Compound; Functional; Remark; Estimated Tauc band gap [eV]
Lu₀.₅₂Al₀.₃₃Nb₀.₁₅O₁.₆₅ glass; ML-r2SCAN with HSE06's shift; "a learned potential made the glass; this method failed a lab check"; 4.54
amorphous Y60Sr29Si11 oxide; ML-r2SCAN with HSE06's shift; "a learned potential made the glass; this method failed a lab check"; 5.05
amorphous Si41Se55Te4; ML-r2SCAN with HSE06's shift; "a learned potential made the glass; this method failed a lab check"; 2.28
amorphous Hf90Si10 oxynitride with 50% N; ML-r2SCAN with HSE06's shift; "a learned potential made the glass; this method failed a lab check"; 3.34